Estimates for ideal, clean interfaces

- Pm-3m BaNbO3(110) on P63/mmc Mg(0001): ML-estimated r2SCAN+rVV10 W_sep 0.9 J m-2
- TaS2(0001)/ZnO(0001)B: ML-estimated r2SCAN+rVV10 (remark: this method failed a lab check: work of separation) W_sep 0.8 J m-2
- ScB12(110)/Fe2O3(01-12): ML-estimated r2SCAN+rVV10 (remark: this method failed a lab check: work of separation) W_sep 2.6 J m-2
- Ag(110)/Cr3C2(100): ML-estimated r2SCAN+rVV10 W_sep 2.6 J m-2
- P63/mmc Er(10-11) on Pm-3n V3Si(100): ML-estimated r2SCAN+rVV10 W_sep 3.4 J m-2
- VN(100)/CuSe2(010): ML-estimated r2SCAN+rVV10 W_sep 1 J m-2
- HfSi2(010)/NdZn(111): ML-estimated r2SCAN+rVV10 W_sep 3 J m-2
- Fd-3m NdMg2(100) on P4/nmm SrHBr(001): ML-estimated r2SCAN+rVV10 (remark: this method failed a lab check: work of separation) W_sep 0.4 J m-2
- Ta2C(10-10)/NbSe2(0001): ML-estimated r2SCAN+rVV10 W_sep 2.5 J m-2
- PbS(111)/BeSe(111)A: ML-estimated r2SCAN+rVV10 W_sep 0.5 J m-2
- Pnma Sb2Se3(101) on Amm2 BaTiO3(010): ML-estimated r2SCAN+rVV10 W_sep 0.5 J m-2
- tetragonal MoO2(100)/SrBi2Ta2O9(100): ML-estimated r2SCAN+rVV10 (remark: this method failed a lab check: work of separation) W_sep 1.3 J m-2
- P63/mmc MoSe2(0001) on F-43m BeS(111)B: ML-estimated r2SCAN+rVV10 W_sep 0.5 J m-2
- DyH2(111)/TiIr3(110): ML-estimated r2SCAN+rVV10 W_sep 3.3 J m-2
- Pnma TiB(001) on I-42d AgGaTe2(110): ML-estimated r2SCAN+rVV10 (remark: this method failed a lab check: work of separation) W_sep 2.2 J m-2
- YCuS2(100)/Cu2CdSiS4(010): ML-estimated r2SCAN+rVV10 W_sep 0.8 J m-2